Crystal; Method; Remark; E [GPa]
amorphous Al36Si34Cr30 oxide; ML-r2SCAN+rVV10; a learned potential made the glass; 72